Predictions of a model fitted to DFT for real and hypothetical materials (not first-principles results).

Q: What does ML-r2SCAN give for rhombohedral BTeZr<sub>2</sub> [No. 166]?
A: The product of resistivity and mean free path is 16.6 ×10⁻¹⁶ Ω m².

Task: estimate the ML-r2SCAN result for monoclinic Ag<sub>3</sub>Cu<sub>12</sub>Ga<sub>13</sub>Nb<sub>2</sub>Sr<sub>6</sub>Ti<sub>2</sub> [No. 12].
Answer: product of resistivity and mean free path 25.7 ×10⁻¹⁶ Ω m²

Q: What does ML-r2SCAN give for orthorhombic Cu<sub>2</sub>Pt<sub>3</sub>Zr<sub>3</sub> [No. 47]?
A: The product of resistivity and mean free path is 14.9 ×10⁻¹⁶ Ω m².

Task: estimate the ML-r2SCAN result for tetragonal IrRuTi<sub>2</sub> [No. 123].
Answer: product of resistivity and mean free path 9.6 ×10⁻¹⁶ Ω m²

Q: What does ML-r2SCAN give for tetragonal Al<sub>4</sub>Pt<sub>3</sub>ScY<sub>2</sub> [No. 115]?
A: The product of resistivity and mean free path is 14.0 ×10⁻¹⁶ Ω m².

Q: What does ML-r2SCAN give for tetragonal CNi<sub>10</sub>Y [No. 107]?
A: The product of resistivity and mean free path is 15.1 ×10⁻¹⁶ Ω m².

Task: estimate the ML-r2SCAN result for trigonal C<sub>2</sub>Sc<sub>3</sub>Se<sub>2</sub>Y [No. 156].
Answer: product of resistivity and mean free path 299 ×10⁻¹⁶ Ω m²

Task: estimate the ML-r2SCAN result for tetragonal PdVZn<sub>4</sub> [No. 123].
Answer: product of resistivity and mean free path 18.6 ×10⁻¹⁶ Ω m²

Task: estimate the ML-r2SCAN result for tetragonal B<sub>4</sub>BiSc<sub>8</sub> [No. 87].
Answer: product of resistivity and mean free path 31.6 ×10⁻¹⁶ Ω m²

Q: What does ML-r2SCAN give for rhombohedral MgZn<sub>8</sub>Zr<sub>3</sub> [No. 160]?
A: The product of resistivity and mean free path is 27.8 ×10⁻¹⁶ Ω m².

Task: estimate the ML-r2SCAN result for rhombohedral Cu<sub>12</sub>Ga<sub>8</sub>In<sub>3</sub>Nb<sub>3</sub>Sc<sub>12</sub> [No. 166].
Answer: product of resistivity and mean free path 36.9 ×10⁻¹⁶ Ω m²

Q: What does ML-r2SCAN give for trigonal P<sub>7</sub>Rh<sub>12</sub>Zr<sub>2</sub> [No. 147]?
A: The product of resistivity and mean free path is 25.7 ×10⁻¹⁶ Ω m².